Estimates, from a fitted model

Table. ML-estimated enthalpy of formation [eV/atom].
Zr3Ge2 -0.9
Cu2VHS5 -0.51
La2O2Zr2 -2.1
SrLiO -2.0
Cr5Pb2BrO9 -2.0
Tl3InTe2Se -0.38
MgK8Cl2Se4 -1.6
Ba2Pb4CO9 -1.8